Estimated by a model fitted to DFT

- HfZrO4 in Pc, Na on Zr's site next to Ta on Hf's site, an ordered alloy: estimated HSE06 hybrid DFT complex binding energy for neutral pair from neutral constituents (positive = bound) 4.15 eV
- diamond cubic silicon in Fd3̄m, F–Si complex (Fᵢ–Siᵢ): estimated HSE06 hybrid DFT complex binding energy for neutral pair from neutral constituents (positive = bound) 2.1 eV
- β-Si3N4 in P63/m, P on Si's site next to Re on Si's site: estimated HSE06 hybrid DFT complex binding energy for Fermi level at the conduction band minimum (positive = bound) -0.89 eV
- wurtzite AlN in P63mc, W on Al's site next to a vacancy of N: ML-predicted HSE06 hybrid DFT complex binding energy for (W(Al)-V(N))[3+] formed from W(Al)[2+] + V(N)[+] (positive = bound) -0.39 eV
- ferroelectric orthorhombic hafnium oxide, Cu–F complex (Cuᵢ–Fᵢ): ML-HSE06 hybrid DFT complex binding energy for Fermi level at the host's own trapped hole's level (positive = bound) -0.21 eV
- wurtzite GaN in P63mc, interstitial Fe next to interstitial Ga: ML-predicted HSE06 hybrid DFT complex binding energy for Fermi level at the conduction band minimum (positive = bound) 0.96 eV
- alpha-quartz germanium dioxide in P3₁21, C–Se complex (C(Ge)–Se(O)): ML-predicted HSE06 hybrid DFT complex binding energy for (C(Ge)-Se(O))[0] formed from C(Ge)[0] + Se(O)[0] (positive = bound) 0.99 eV
- zinc-blende SiGe, Be–C complex (Be(Si)–C(Si)), atomically ordered alloy: surrogate HSE06 hybrid DFT complex binding energy for (Be(Si)-C(Si))[2-] formed from Be(Si)[2-] + C(Si)[0] (positive = bound) -0.03 eV
- zinc-blende cadmium telluride, Al–Ti complex (Al(Cd)–Ti(Cd)): ML-HSE06 hybrid DFT complex binding energy for neutral pair from neutral constituents (positive = bound) 0.09 eV
- wurtzite zinc oxide, S–Cl complex (S(O)–Clᵢ): estimated HSE06 hybrid DFT complex binding energy for (S(O)-Clᵢ)[+] formed from S(O)[0] + Clᵢ[+] (positive = bound) 0.07 eV
- 3C-SiC in F-43m, Mg on Si's site next to N on C's site: surrogate HSE06 hybrid DFT complex binding energy for Fermi level at the conduction band minimum (positive = bound) 2.03 eV
- corundum (alumina), F–K complex (Fᵢ–Kᵢ): estimated HSE06 hybrid DFT complex binding energy for Fermi level in the middle of the gap (positive = bound) 0.85 eV
- zinc-blende gallium arsenide in F4̄3m, complex formed by Na in an interstitial position and vanadium in an interstitial position: ML-HSE06 hybrid DFT complex binding energy for Fermi level at the conduction band minimum (positive = bound) 0.34 eV
- bixbyite In2O3 in Ia-3, N on O's site next to Te on O's site: ML-predicted HSE06 hybrid DFT complex binding energy for Fermi level at the conduction band minimum (positive = bound) 0.29 eV
- monoclinic zirconia in P2₁/c, Al–Ta complex (Al(Zr)–Ta(Zr)): ML-estimated HSE06 hybrid DFT complex binding energy for neutral pair from neutral constituents (positive = bound) 4 eV
- cubic diamond (carbon), N–N complex (N(C)–Nᵢ): surrogate HSE06 hybrid DFT complex binding energy for Fermi level at the valence band maximum (positive = bound) 0.46 eV
- InGaZnO₄ (IGZO) in P2/m, S–Ti complex (S(O)–Ti(In)), atomically ordered alloy: ML-predicted HSE06 hybrid DFT complex binding energy for Fermi level at the conduction band minimum (positive = bound) -0.05 eV
- MgO in Fm-3m, vacancy of O next to interstitial Cr: ML-HSE06 hybrid DFT complex binding energy for (V(O)-Crᵢ)[+] formed from V(O)[0] + Crᵢ[+] (positive = bound) 1.16 eV
- zinc-blende ZnSe in F-43m, Be on Zn's site next to C on Se's site: ML-estimated HSE06 hybrid DFT complex binding energy for Fermi level in the middle of the gap (positive = bound) -0.07 eV
- rhombohedral perovskite lanthanum aluminate, Mg–W complex (Mg(La)–W(Al)): ML-predicted HSE06 hybrid DFT complex binding energy for (Mg(La)-W(Al))[2+] formed from Mg(La)[-] + W(Al)[3+] (positive = bound) 0.81 eV
- alpha-quartz silica, complex formed by Na in an interstitial position and vanadium in an interstitial position: surrogate HSE06 hybrid DFT complex binding energy for neutral pair from neutral constituents (positive = bound) 2.62 eV
- 2H-tungsten disulfide in P6₃/mmc, O–Ti complex (O(S)–Ti(W)): surrogate HSE06 hybrid DFT complex binding energy for Fermi level at the conduction band minimum (positive = bound) 0.29 eV
- β-Ga2O3 in C2/m, C on O's site next to interstitial C: ML-estimated HSE06 hybrid DFT complex binding energy for neutral pair from neutral constituents (positive = bound) 2.53 eV
- Si2N2O in Cmc21, Al on Si's site next to La on Si's site: surrogate HSE06 hybrid DFT complex binding energy for Fermi level at the conduction band minimum (positive = bound) -0.71 eV
- rutile tin dioxide, F–Na complex (F(O)–Naᵢ): ML-estimated HSE06 hybrid DFT complex binding energy for (F(O)-Naᵢ)[2+] formed from F(O)[+] + Naᵢ[+] (positive = bound) -0.32 eV
- 2H-tungsten diselenide in P6₃/mmc, Si–Ta complex (Si(W)–Ta(W)): estimated HSE06 hybrid DFT complex binding energy for (Si(W)-Ta(W))[3-] formed from Si(W)[2-] + Ta(W)[-] (positive = bound) -0.89 eV
- ceria (CeO2) in Fm-3m, Zn on Ce's site next to interstitial N: ML-HSE06 hybrid DFT complex binding energy for neutral pair from neutral constituents (positive = bound) 3.74 eV
- molybdenite (molybdenum disulfide) in P6₃/mmc, F–Zn complex (F(S)–Zn(Mo)): ML-predicted HSE06 hybrid DFT complex binding energy for neutral pair from neutral constituents (positive = bound) 1.76 eV
- rutile titanium dioxide, Mg–Sc complex (Mg(Ti)–Sc(Ti)): surrogate HSE06 hybrid DFT complex binding energy for neutral pair from neutral constituents (positive = bound) 0.43 eV
- zinc-blende ZnS in F4̄3m, Mg–F complex (Mg(Zn)–Fᵢ): surrogate HSE06 hybrid DFT complex binding energy for (Mg(Zn)-Fᵢ)[+] formed from Mg(Zn)[0] + Fᵢ[+] (positive = bound) 0.28 eV